These calculated values have been blurred a little, so none is exact

GaN (gallium nitride), Be-on-Ga substitution paired with an In-on-Ga substitution / approximate HSE06 / binding energy E_b (positive if bound) for Be_Ga⁻ + In_Ga⁰ -> (Be_Ga-In_Ga)⁻ -0.09 eV